{"compound": "crystalline Pt3HfN4/amorphous HfO2 interface, with 4.5 interfacial O atoms per nm²", "method": "ML-r2SCAN", "remark": "a learned potential made the glass", "unrelaxed work of separation [J/m²]": 3.73}
{"compound": "Co3Ag/amorphous Al2O3 interface", "method": "ML-r2SCAN", "remark": "a learned potential made the glass", "unrelaxed work of separation [J/m²]": 0.75}
{"compound": "crystalline Ag3Nb/amorphous ZrO2 interface, with 4.5 interfacial O atoms per nm²", "method": "ML-r2SCAN", "remark": "a learned potential made the glass", "unrelaxed work of separation [J/m²]": 3.24}
{"compound": "Pt3Be/amorphous ZrO2 interface", "method": "ML-r2SCAN", "remark": "a learned potential made the glass", "unrelaxed work of separation [J/m²]": 2.00}
{"compound": "crystalline Hf3Al/amorphous SiO2 interface", "method": "ML-r2SCAN", "remark": "a learned potential made the glass", "unrelaxed work of separation [J/m²]": 3.03}
{"compound": "Ni3Ta/amorphous HfSiO4 interface", "method": "ML-r2SCAN", "remark": "a learned potential made the glass", "unrelaxed work of separation [J/m²]": 1.25}
{"compound": "crystalline Ta3MoN4 on amorphous ZrO2 with 4.5 O/nm² between them", "method": "ML-r2SCAN", "remark": "a learned potential made the glass", "unrelaxed work of separation [J/m²]": 4.68}
{"compound": "Zr3In/amorphous HfO2 interface", "method": "ML-r2SCAN", "remark": "a learned potential made the glass", "unrelaxed work of separation [J/m²]": 2.84}